Surrogate-model predictions

Calculations on Fm-3m HfN(100) on Fd-3m Bi2Ir2O7(100) with surrogate r²SCAN+rVV10 yield an interfacial work of separation of 3 J/m^2.
Calculations on NiAl(110) deposited on C-terminated Ti<sub>3</sub>AlC(111) with surrogate r²SCAN+rVV10 (remark: this method has passed no lab check, and failed one on pairs that react) yield an interfacial work of separation of 3.67 J/m^2.